These calculated values have been blurred a little, so none is exact

Within approximate r²SCAN, interstitial boron diffusion in orthorhombic YF3 [Pnma] (singly negative, unpaired electrons: 2) (remark: In HSE06 the form with 0 unpaired electrons is 0.13 eV lower, and its own barrier is 1.29 eV) is found to have a migration barrier (within the (1 0 0) plane) of 1.26 eV.
The silicon–vacancy pair moving on the cadmium sublattice in zincblende CdTe [F-43m] (net charge 0) was studied in approximate r²SCAN, where its migration barrier (in all three dimensions) equals 1.75 eV.
Within approximate r²SCAN, P migration by the interstitial mechanism in SiO2 [P3221] (α-quartz, charge +1) (remark: The lowest form's or the saddle's largest moves, in the smaller cell and then in HSE06, add up to over 0.8 Å, so HSE06's value is less sure) is found to have a migration barrier (along [0 0 1]) of 1.11 eV.
Within approximate r²SCAN, the copper–vacancy pair moving on the titanium sublattice in hcp Ti [P6_3/mmc] is found to have a migration barrier (within the (0 0 1) plane) of 1.05 eV.
Within approximate r²SCAN, interstitial sodium diffusion in rhombohedral LiTaO3 [R3c] (singly positive) is found to have a migration barrier (in all three dimensions) of 1.99 eV.
Within approximate r²SCAN, the nitrogen–vacancy pair moving on the oxygen sublattice in monoclinic ZrO2 [P2_1/c] (singly negative) is found to have a migration barrier (along [0 1 0]) of 2.62 eV.
N migration by the vacancy mechanism in HfO2 [P21/c] (monoclinic, on O's site, paired with a vacancy of O, charge +1) was studied in approximate HSE, where its migration barrier (along [1 -1 0]) equals 2.38 eV.
Within approximate r²SCAN, the tantalum–vacancy pair moving on the ruthenium sublattice in hcp Ru [P6_3/mmc] is found to have a migration barrier (in all three dimensions) of 2.44 eV.
Within approximate r²SCAN, the carbon–vacancy pair moving on the germanium sublattice in diamond-cubic Ge [Fd-3m] (doubly negative) is found to have a migration barrier (in all three dimensions) of 2.77 eV.
Within approximate r²SCAN, the iron–vacancy pair moving on the yttrium sublattice in rhombohedral YOF [R-3m] (triply negative, unpaired electrons: 5) is found to have a migration barrier (within the (0 0 1) plane) of 3.01 eV.
Interstitial calcium diffusion in bulk 2H-WSe2 [P6_3/mmc] (doubly positive) was studied in approximate r²SCAN (remark: r2SCAN's barrier changed by -0.26 eV from the smaller supercell to the larger, so it may not be converged in the cell's size), where its migration barrier (within the (0 0 1) plane) equals 1.84 eV.
Interstitial silver diffusion in fluorite-type CaF2 [Fm-3m] (singly positive) was studied in approximate r²SCAN (remark: r2SCAN's barrier changed by -0.33 eV from the smaller supercell to the larger, so it may not be converged in the cell's size), where its migration barrier (in all three dimensions) equals 1.9 eV.
Vanadium migration by the interstitial mechanism in GeO2 [P42/mnm] (rutile, charge +3, unpaired electrons: 2) was studied in approximate r²SCAN, where its migration barrier (along [0 0 1]) equals 0.7 eV.
Within approximate HSE, the tin–vacancy pair moving on the silicon sublattice in diamond-cubic Si [Fd-3m] (net charge 0) (remark: In r2SCAN, at the lowest form, the triplet lies only +0.04 eV from the closed shell before it relaxes, and it has a path only in the smaller cell) is found to have a migration barrier (in all three dimensions) of 1.14 eV.
Within approximate r²SCAN, Si migration by the vacancy mechanism in Co [P63/mmc] (hcp, on Co's site, paired with a vacancy of Co) is found to have a migration barrier (within the (0 0 1) plane) of 0.64 eV.
S migration by the vacancy mechanism in TiO2 [I41/amd] (anatase, on O's site, paired with a vacancy of O, charge +2) was studied in approximate r²SCAN, where its migration barrier (in all three dimensions) equals 1.88 eV.